Approximate values from a learned model for known or invented materials (not first-principles results).

Task: estimate the ML-r2SCAN+rVV10 result for the β-BeO2H2(011)/cubic BaSnO3(110) interface (remark: this method failed a lab check).
Answer: work of separation W_sep 1.36 J/m²

Q: What does ML-DFT-r2SCAN give for a neutral Ag vacancy in Fe2Pd8Ag (space group C2/m) (Ag-rich)?
A: The energy of formation is 1.21 eV.

Task: estimate the ML-r2SCAN+rVV10 result for amorphous In69Sr20Ga11 oxide (remark: a learned potential made the glass).
Answer: volumetric mass density 6.18 g/cc

Task: estimate the ML-DFT-HSE06 result for Al2H3F3 (space group P2/c).
Answer: predicted band gap 5.75 eV